Surrogate-model predictions

Migration of interstitial W in YF3 in Pnma (orthorhombic, charge +3) was studied in surrogate r2SCAN, where its migration barrier equals 2.06 eV.

Within surrogate HSE06, S on Si's site next to interstitial Mn in silicon is found to have an energy gain upon S_Si(+1) + Mn_i(+1) → S_Si–Mn_i(+2) of 0.78 eV.